A fitted model's guesses (not simulated directly):

Calculations on Co on Mg's site in MgCd4Te5 (I-4m2) with ML-r2SCAN+rVV10 with HSE06 band edges (remark: further charges may be stable) yield a (+/0) charge transition level above the VBM of 0.01 eV.